Surrogate-model predictions

crystal & symmetry & case & functional & binding energy (positive if they attract) (Fermi level at the conduction band's bottom) [eV] \\
\hline
diamond cubic Si & Fd-3m & Bi_Si-Mn_i complex & ML-estimated HSE06 & 0.44 \\